ML-r²SCAN+rVV10 gives amorphous Ba62W27In11 oxide (remark: a learned potential made the glass) a density of 5.9 g cm⁻³.
ML-r²SCAN+rVV10 predicts that amorphous Ge31Ag34Te23S12 (remark: a learned potential made the glass) has a density of 6.5 g cm⁻³.
ML-DFT-r2SCAN gives non-crystalline Ta0.48Fe0.46Ni0.06 (remark: a learned potential made the glass) a density of 13.3 g cm⁻³.
ML-r²SCAN+rVV10 predicts that glassy Ge0.16As0.16Se0.28S0.4 (remark: a learned potential made the glass) has a density of 3.4 g cm⁻³.
ML-DFT-r2SCAN gives non-crystalline Zr–Nb (80 at.% Zr and 20 at.% Nb) (remark: a learned potential made the glass) a density of 6.8 g cm⁻³.
ML-r²SCAN+rVV10 predicts that amorphous Hf85Ge15 oxide (remark: a learned potential made the glass) has a density of 8.7 g cm⁻³.
ML-r²SCAN+rVV10 predicts that amorphous Ge42Se43Te15 (remark: a learned potential made the glass) has a density of 4.8 g cm⁻³.
ML-DFT-r2SCAN gives glassy Ti0.31Fe0.21B0.48 (remark: a learned potential made the glass) a density of 5.4 g cm⁻³.
ML-r²SCAN+rVV10 predicts that glassy B0.42Ca0.36Si0.22O1.43 (remark: a learned potential made the glass) has a density of 2.6 g cm⁻³.
ML-r²SCAN+rVV10 predicts that amorphous Sb22As12Se66 (remark: a learned potential made the glass) has a density of 4.9 g cm⁻³.
ML-r²SCAN+rVV10 predicts that glassy Zr0.31Si0.69 (remark: a learned potential made the glass) has a density of 5.0 g cm⁻³.
ML-r²SCAN+rVV10 gives glassy Ga0.1Ge0.21As0.29Se0.4 (remark: a learned potential made the glass) a density of 4.7 g cm⁻³.